{"compound": "SrSnO3/NaTaxSb1−xO3 (x = 0.5) interface on a (001) AgNbO3 substrate", "method": "an ML model of a dielectric-dependent hybrid + SOC", "remark": "this method failed a lab check", "conduction band lineup (NaTa0.5Sb0.5O3 measured from SrSnO3) [eV]": 0.59}
{"compound": "β-(AlxGa1−x)2O3 (x = 0.75)/β-Al0.5In0.25Ga1.25O3 interface on a (010) β-Ga2O3 substrate", "method": "an ML model of a dielectric-dependent hybrid + SOC", "remark": "this method failed a lab check", "conduction band lineup (β-Al0.5In0.25Ga1.25O3 measured from β-Al1.5Ga0.5O3) [eV]": -1.23}
{"compound": "La0.5Y0.5Ga0.25Sc0.75O3/SrZrO3 interface on a (001) LaGa0.5Sc0.5O3 substrate", "method": "an ML model of a dielectric-dependent hybrid + SOC", "remark": "this method failed a lab check", "conduction band lineup (SrZrO3 measured from La0.5Y0.5Ga0.25Sc0.75O3) [eV]": -1.10}
{"compound": "SrZr0.25Sn0.75O3/Ba0.5Sr0.5TiO3 on NdScO3(001)", "method": "an ML model of a dielectric-dependent hybrid + SOC", "remark": "this method failed a lab check", "conduction band lineup (Ba0.5Sr0.5TiO3 measured from SrZr0.25Sn0.75O3) [eV]": -1.28}